Estimated by a model fitted to DFT

| Compound | Functional | Work of separation [J/m²] |
|---|---|---|
| orthorhombic Nb2B3(010)/bcc V(110) | surrogate r2SCAN+rVV10 | 4.48 |
| CaCu5-type YCo5(11-21)/orthorhombic Pd3S(110) | surrogate r2SCAN+rVV10 | 3.53 |
| bcc Na(100)/pyrite-type PdSb2(100) | surrogate r2SCAN+rVV10 | 1.23 |
| Pm-3m PdCu3(110) on Fm-3m Co(110) | surrogate r2SCAN+rVV10 | 4.61 |